crystal	theory	shortest interatomic distance across the interface [Å]
tetragonal RuO<sub>2</sub> (100)/rhombohedral Ni<sub>3</sub>C (01-12)	ML-r2SCAN+rVV10	1.77
P63/mmc C(0001) on Fm-3m YSe(100)	ML-r2SCAN+rVV10	2.84
tetragonal V<sub>3</sub>S (110)/cubic Au (100)	ML-r2SCAN+rVV10	2.59
rhombohedral BaGeF<sub>6</sub> (01-12)/cubic CeO<sub>2</sub> (110)	ML-r2SCAN+rVV10	2.56
orthorhombic VB (001)/tetragonal Sr<sub>2</sub>TiO<sub>4</sub> (001)	ML-r2SCAN+rVV10	1.78
Pm-3m Pd3Sn(100) on P63/mmc Mg(0001)	ML-r2SCAN+rVV10	2.54
orthorhombic MoP<sub>2</sub> (111)/monoclinic Pt<sub>6</sub>Si<sub>5</sub> (001)	ML-r2SCAN+rVV10	2.28
orthorhombic W<sub>2</sub>C (111)/hexagonal Tl (10-10), lattice match 4	ML-r2SCAN+rVV10	2.63